ML-r2SCAN+rVV10 predicts that the (10-10) face of Er3NiGaS7 (P6_3) (remark: 4f levels left out) has an E_vac − E_VBM of 5.89 eV.
ML-DFT-r2SCAN predicts that a ZrGa/AlN(0001) Schottky junction has a specific interface energy γi of 2.04 J m-2.